Surrogate-model predictions

Formula  Theory  Work of separation [J/m²]
TmAu (111) on TiSe2 (0001)  ML-estimated r²SCAN+rVV10  1.87